Output of a DFT surrogate (not simulated directly):

## HfCrMo3O11 [Pna21]
ML-r2SCAN+U results
shear modulus: 93 GPa

## Zr15.6Nb8.6Si7.7O68.1 glass
ML-r2SCAN with HSE06's shift results
remark: a learned potential made the glass; this method failed a lab check
predicted Tauc gap: 4.53 eV